Machine-learning estimates, not calculations

Calculations on Pm-3n V3Sb(110) on Fm-3m NaBr(110) with surrogate r2SCAN+rVV10 (remark: this method failed a lab check: work of separation) yield a work of separation of 0.83 J/m². With surrogate r2SCAN+rVV10, we obtain for Zr(0001) on Si-ended W5Si3(110) (W5Si3 structure) (remark: this method has passed no lab check, and failed one on pairs that react) a work of separation of 3.7 J/m². With surrogate r2SCAN+rVV10, we obtain for a P6/mmm LaGa$_2$(10$\bar{1}$2)/Pn$\bar{3}$m cuprous oxide (110) junction (remark: this method failed a lab check: work of separation) a work of separation of 2.77 J/m². Calculations on P63/mmc AuSn(0001) on P63/mmc Mg(10-11) with surrogate r2SCAN+rVV10 yield a work of separation of 2.36 J/m². Calculations on a Fd$\bar{3}$m LuIr$_2$(100)/Ibam Ba$_2$ZnBi$_2$(010) junction with surrogate r2SCAN+rVV10 (remark: this method failed a lab check: work of separation) yield a work of separation of 2.02 J/m². Calculations on Fm-3m ScSe(100) on Immm V3B4(001) with surrogate r2SCAN+rVV10 yield a work of separation of 2.09 J/m². With surrogate r2SCAN+rVV10, we obtain for P6/mmm VB2(10-12) on F-43m InAs(110) (remark: this method failed a lab check: work of separation) a work of separation of 2.3 J/m². Calculations on a Pnma nickel monosilicide (001)/Pmn2$_1$ AgCd$_2$GaS$_4$(110) junction with surrogate r2SCAN+rVV10 (remark: this method failed a lab check: work of separation) yield a work of separation of 1.16 J/m². With surrogate r2SCAN+rVV10, we obtain for an I$\bar{4}$3d Sc$_4$C$_3$(110)/R$\bar{3}$m LaSb$_5$O$_{12}$(10$\bar{1}$4) junction a work of separation of 3.54 J/m². Calculations on Fm-3m ScS(100) on R-3c LaCuO3(01-12) with surrogate r2SCAN+rVV10 yield a work of separation of 5.21 J/m². With surrogate r2SCAN+rVV10, we obtain for a P6$_3$/mmc technetium(10$\bar{1}$1)/C2/m HgCdO$_2$(11$\bar{1}$) junction (remark: this method failed a lab check: work of separation) a work of separation of 2.88 J/m². Calculations on a P6/mmm LaCu$_2$(10$\bar{1}$1)/Pm$\bar{3}$m LaMg(100) junction with surrogate r2SCAN+rVV10 yield a work of separation of 1.83 J/m².